{"formula": "Si₁₁H₁₂FIAl₄O₃", "sg": "No. 1", "xc": "ML-r²SCAN+rVV10", "m_e* [m_0]": 1.05}
{"formula": "BeTe(110) [F4̄3m]/KO(111) [Cmce] interface", "xc": "ML-r²SCAN+rVV10", "remark": "this method failed a lab check", "ideal work of separation [J/m^2]": 0.21}
{"formula": "ScCu₂Ga/β-Ga₂O₃(010) Schottky contact", "xc": "ML-r2SCAN", "interface energy per unit area [J/m^2]": -0.73}
{"formula": "ZnGa₂O₄", "sg": "No. 74", "case": "diffusion of interstitial zinc, ion charge: 2, path: the easiest", "xc": "ML-r²SCAN on a learned potential's paths", "migration barrier [eV]": 0.05}
{"formula": "a-Al₀.₆Lu₀.₄O₁.₅ on a 4H-SiC substrate", "xc": "ML-r²SCAN with hybrid band edges", "remark": "a learned potential made the glass; this method failed a lab check", "ΔE_c (barrier for electrons) [eV]": 0.74}
{"formula": "W₂Mn", "sg": "No. 139", "xc": "ML-r2SCAN", "bulk modulus [GPa]": 249}
{"formula": "ordered HfSe₀.₅S₁.₅", "sg": "No. 12", "case": "at 300 K", "xc": "ML-r²SCAN+rVV10", "isotopically pure κ_ph [W m-1 K-1]": 7.2}
{"formula": "BaSrCdMoO6", "sg": "F-43m", "xc": "ML-r²SCAN+rVV10", "m_e* [m_0]": 2.17}
{"formula": "amorphous Ni66Zr21Fe13", "xc": "ML-r2SCAN", "remark": "a learned potential made the glass", "E_form [eV/atom]": -0.19}
{"formula": "V₃Mo₃Si₂(122) slab", "sg": "No. 25", "xc": "an ML model of the study of adsorption in HSE06 (starting from r²SCAN+rVV10's structures)", "CO adsorption energy (HSE06) [eV]": -2.49}
{"formula": "ordered Ta₃In₀.₅Ga₀.₅N₆", "sg": "No. 162", "xc": "ML-r2SCAN", "bulk modulus [GPa]": 218}
{"formula": "Hf3NbC4", "sg": "P-6m2", "xc": "ML-r2SCAN", "ΔE_f [eV/atom]": -0.88}
{"formula": "monolayer ZrNCl on In(101)", "xc": "ML-r²SCAN+rVV10 with HSE06 band edges", "remark": "this method failed a lab check", "n-SBH [eV]": 0.16}
{"formula": "Sc₂TiO₅", "sg": "No. 62", "case": "magnesium at the scandium position", "xc": "ML-DD-RSH-CAM", "remark": "further charges may be stable", "(-/0) defect level above the top of the valence band [eV]": 1.67}
{"formula": "interface of Ga₀.₀₆₂₅In₀.₉₃₇₅As with Ga₀.₂₅Al₀.₇₅As, pseudomorphic on GaSb(001)", "xc": "ML-HSE06 + spin-orbit coupling", "remark": "this method failed a lab check", "conduction band offset (Al₀.₇₅Ga₀.₂₅As relative to In₀.₉₃₇₅Ga₀.₀₆₂₅As) [eV]": 0.82}
{"formula": "Sc₆CO₂P₂", "sg": "No. 12", "xc": "ML-r2SCAN", "predicted band-gap energy [eV]": 0.00}
{"formula": "ferroelectric orthorhombic ZrO₂", "case": "interstitial zirconium", "xc": "ML-HSE06", "remark": "further charges may be stable", "(0/+) defect level above the top of the valence band [eV]": 4.03}
{"formula": "Hf₇Sc₃Zn₂In₇N₁₄", "sg": "No. 8", "xc": "ML-r2SCAN", "bulk modulus [GPa]": 109}
{"formula": "PrZr₂Br₁₁", "sg": "No. 72", "xc": "ML-r2SCAN", "hole effective mass [m_0]": 3.6}
{"formula": "Na₂LiHf₄Zr₂N₉", "sg": "No. 2", "xc": "ML-r2SCAN", "high-frequency dielectric constant ε_∞ (r2SCAN)": 7.36}
{"formula": "Ba2Cu3AgO2", "sg": "I4/mmm", "xc": "ML-PBEsol", "electron-phonon resistivity at 300 K [micro-ohm cm]": 26.8}
{"formula": "Mg₂ZnTe₃(110) slab", "sg": "No. 36", "xc": "ML-r²SCAN+rVV10", "ionisation energy [eV]": 6.01}
{"formula": "Hf₅Si₃/Si(111) Schottky contact, with interfacial Ag", "xc": "ML-r²SCAN with HSE06 band edges", "remark": "this method failed a lab check", "n-SBH [eV]": 0.46}
{"formula": "crystalline CuNb/a-ZrO₂ stack", "xc": "ML-r2SCAN", "remark": "a learned potential made the glass; this method failed a lab check", "effective work function [eV]": 3.76}